Machine-learning estimates, not calculations

| Crystal | Functional | Remark | W_sep [J/m²] |
|---|---|---|---|
| Fm-3m Au(110) on Pnma CsPbBr3(010) | ML-predicted r2SCAN+rVV10 | this method failed a lab check: work of separation | 0.73 |